At the ML-DFT-HSE06 level, dicalcium diarsenate (Ca₂As₂O₇) (Fd-3m) shows a static dielectric constant ε_0 of 15.8.
At the ML-DFT-r2SCAN level, CdFe2Sb2O7 (R32) shows an E_form of -1.45 eV atom⁻¹.
At the ML-r²SCAN+rVV10 level, F-43m BN(110) on Pm-3m SrTiO3(110) (remark: this method failed a lab check) shows an ideal work of separation of 1.44 J/m^2.
According to ML-r²SCAN with HSE06's shift, amorphous Ti73Te23Mg4 oxide (remark: a learned potential made the glass; this method failed a lab check) has an estimated Tauc gap energy E_T of 3.75 eV.
According to ML-DFT-r2SCAN, the interface between scandium monogermanide and boron arsenide (110) has an interfacial energy of 0.08 J/m^2.
At the ML-r²SCAN+rVV10 with HSE06 band edges level, monolayer ZrS2 on NbC(100) (remark: this method failed a lab check) shows an E_c − E_F at the interface of 0.31 eV.
At the ML-DFT-r2SCAN level, CaLu3ScSiO9 (P21/c) shows a modulus of rigidity (G) of 72 GPa.
At the ML-r²SCAN+rVV10 with HSE06 band edges level, a film of orthorhombic TaVO₅(101) on rhombohedral alumina(0001) shows a valence band offset of TaVO₅ with respect to Al₂O₃ of -1.09 eV.